Neural-network predictions for materials that may not exist (not first-principles results):

Compound; Symmetry; Functional; Result
Na2BaSnTe4; I-42m; ML-r²SCAN+rVV10 shifted to the HSE06 gap; estimated onset energy in excess of the band gap Eg 0.955 eV
Ta12Zn39Sn13; Amm2; ML-r2SCAN; imaginary dielectric function ε2 (interband only) at 3 eV 21.6